Estimates from a network trained on simulations for possibly hypothetical materials (not first-principles results)

[ML-r²SCAN+rVV10] K4Cu2SeAu (Amm2, no. 38): vibrational free energy (298 K) = -62 meV/atom